{"compound": "Ba2PtSb2", "space_group": "C2/m", "method": "ML-r2SCAN+rVV10", "elastic constant (C11) [GPa]": 74}
{"compound": "Ag2GeHgS2Se2", "space_group": "Fmm2", "method": "ML-r2SCAN+rVV10", "elastic constant (C11) [GPa]": 82}
{"compound": "NiP2ScZr", "space_group": "C2/m", "method": "ML-DFT-r2SCAN", "elastic constant (C11) [GPa]": 254}
{"compound": "Gd8PSe3S4", "space_group": "R-3m", "method": "ML-DFT-r2SCAN", "elastic constant (C11) [GPa]": 146}
{"compound": "AlCaGe2Pd", "space_group": "I-4m2", "method": "ML-DFT-r2SCAN", "elastic constant (C11) [GPa]": 141}
{"compound": "K2Pt(H2O2)(CGa)4", "space_group": "C2/c", "method": "ML-DFT-r2SCAN", "elastic constant (C11) [GPa]": 96}
{"compound": "As2AuRh3Sc3", "space_group": "P-62m", "method": "ML-DFT-r2SCAN", "elastic constant (C11) [GPa]": 243}
{"compound": "CaS8Ti4", "space_group": "C2/m", "method": "ML-DFT-r2SCAN", "elastic constant (C11) [GPa]": 120}
{"compound": "RhZn5", "space_group": "Cmmm", "method": "ML-DFT-r2SCAN", "elastic constant (C11) [GPa]": 170}
{"compound": "MgNiZn", "space_group": "Pnma", "method": "ML-DFT-r2SCAN", "elastic constant (C11) [GPa]": 134}
{"compound": "HgI3O9Pd", "space_group": "P-1", "method": "ML-DFT-r2SCAN", "elastic constant (C11) [GPa]": 62}
{"compound": "LaNaSe2", "space_group": "R-3m", "method": "ML-r2SCAN+rVV10", "elastic constant (C11) [GPa]": 84}